formula; symmetry; system; functional; ionization energy [eV]
FeTi6SbO16; C2/m; (001) surface; ML-DFT-r2SCAN; 7.12
BeMgS2; I-42d; (102) surface; ML-DFT-r2SCAN; 6.61
Ag2MgO4C (201); Pmma; -; ML-r²SCAN+rVV10; 5.20
Fe2O3; C2/m; (100) surface; ML-r²SCAN+rVV10; 6.03
Pb3Ga4Al2S12 (11-1); P-1; -; ML-r²SCAN+rVV10; 6.03
NaBaAlWO6; P63mc; (21-30) surface; ML-DFT-r2SCAN; 5.94
Am2Sb2CO10; Cm; (010) surface; ML-DFT-r2SCAN; 5.72
Sb2RuTe4; R-3m; (0001) surface; ML-r²SCAN+rVV10; 4.67